Surrogate-model predictions

ML-DFT-HSE06 gives the complex formed by a Ni interstitial defect and a substitutional Sr impurity at the Hf site (Ni(i)–Sr(Hf)) in m-HfO2 a binding energy Eb (neutral defects, > 0 is attractive) of 4.55 eV.